crystal  symmetry  system  method  remark  result
NbSb3Pb3O13  P2_1, #4  -  ML-G0W0 with spin-orbit coupling  -  predicted band gap 3.41 eV
yttrium gallium garnet (Y3Ga5O12)  Ia-3d, #230  -  ML-DFT-HSE06  -  formation energy -2.68 eV/atom
SmHf6Si7NiIr2  P4/mmm  -  ML-DFT-r2SCAN  -  plasma frequency 2.76 eV
CrCd on amorphous ZrO2  -  -  ML-DFT-r2SCAN  a learned potential made the glass; this method failed a lab check  effective work function 3.88 eV
amorphous Ge9Sb7Te84  -  -  ML-r²SCAN+rVV10  a learned potential made the glass  density 5.67 g/cm³
junction between AlSb and AlGaSb (Al fraction 0.75) on InAs0.5625Sb0.4375(110)  -  -  ML-HSE06 + SOC  this method failed a lab check  electron barrier from the first layer into the second -0.10 eV
Fr3Cd2Cl7  I4/mmm  -  ML-r²SCAN+U+rVV10  -  hole mass 2.32 m_e
Mg3ZnO4  P-43m  Zn on O's site  ML-DFT-HSE06  further charges may be stable  transition level above valence band (+1/0) 3.42 eV
LiUO2(AsO4)  P-1, #2  -  ML-DFT-r2SCAN  -  electronic permittivity by r2SCAN 3.18
Ir3RhSb9Se3  R3, #146  -  ML-DFT-r2SCAN  -  shear modulus 63 GPa
Ca3BrCl5  Pnnm, #58  -  ML-DFT-HSE06  -  predicted band gap 6.52 eV
lithium selenide (Li2Se)  I4_1md, #109  (1 0 0) face, from the bulk band edges  ML-r²SCAN+rVV10  -  ionization potential 5.15 eV
SiOF2  Pbcm, #57  -  ML-r²SCAN+rVV10  -  formation energy -3.26 eV/atom
amorphous Sr0.5Si0.28La0.22Ox  -  -  ML-DFT-HSE06  a learned potential made the glass  predicted gap with tail states 4.91 eV
Th3Ir7Be2  R-3m  neutral Th vacancy, Th-rich  ML-DFT-r2SCAN  -  formation energy 3.18 eV
potassium sodium titanium oxide KNaTiO3  C2/c, #15  -  ML-DFT-HSE06  -  predicted band gap 5.32 eV